These calculated values have been blurred a little, so none is exact.

With approximate HSE06, the migration barrier (in all three dimensions) for Zr diffusing interstitially in bixbyite scandia (net charge +4) is about 2.7 eV.
The top of the highest hop in which the guest moves obtained with approximate r²SCAN for diffusion of O-site F via O vacancies in polar orthorhombic hafnia (triply positive) (remark: The guest and the vacancy have formal charges of one sign, so they may repel, and be kept together only by the definition) is 0.3 eV.
The hole barrier from the lower sheet into the upper that approximate r²SCAN+rVV10 with HSE06 band edges assigns to ZrSeS on PtTeS (remark: this method failed a lab check: barrier for holes) is about -0.24 eV.
Based on approximate r²SCAN (Ansatz, unrelaxed), the segregation energy from the bulk for a-Ni0.50Si0.50/Si (contact sample 4, dopant: Ga_Si, plane 2, site 3, NN: 4 Si) is estimated at -0.2 eV.
The approximate PBE0 value of the transition level above valence band (-1/-2) for a pair made of N at the O position and Li at the Zn position in zinc(II) oxide (remark: at or just beyond a band edge in HSE06) is 3.44 eV.
The approximate HSE06 value of the transition level below conduction band (+2/0) for a pair made of a vacancy on the O sublattice and S at the O position in zinc(II) oxide is about 0.87 eV.
For the segregation energy (from the interior of Si0.5Ge0.5) for Br as an interstitial at the interface of Si0.5Ge0.5 on Si(110) (1.19×10¹⁴ per cm²) (remark: another sort of site lies lower; the alloy is an ordered stand-in), the approximate HSE06 value is 0.05 eV.
Approximate r²SCAN with HSE06 band edges | Ti3Pd5 on 3C-SiC(001) (remark: this method failed its lab check) | electron barrier | 0.17 eV
Based on approximate r²SCAN+rVV10 with HSE06 band edges, the electron barrier from the lower sheet into the upper for monolayer Bi2Te3 stacked on monolayer Sb2Te2Se is estimated at -0.90 eV.
Note on a pair made of Si at a substitutional site and Si at a substitutional site in germanium: lowest energy found relative to the nearest pair (charge 0, 5.68 Å apart) with approximate r²SCAN is about 0.04 eV.
What does approximate r²SCAN+rVV10 with HSE06 band edges give for the valence offset (film less substrate) of the rhombohedral Bi2Te3(0001)/cubic Na2Te(111) heterointerface? 0.25 eV.
The approximate HSE06 result for the binding energy (positive if they attract) (C_N(-1) + Ti_Al(0) → C_N–Ti_Al(-1)) of a pair made of Ti at the Al position and C at the N position in aluminum nitride is about 0.4 eV.
Modelling a pair made of P at the S position and Nb at the Mo position in molybdenite (molybdenum disulphide) (P63/mmc) with approximate r²SCAN, one finds that the lowest energy found relative to the nearest pair (charge -2, 4.61 Å apart) is about -0.66 eV.
The entry for O-terminated delafossite-type PtCoO2(0001) with an Ag(111) overlayer records the approximate r²SCAN+rVV10 work of separation as 2.23 J/m².
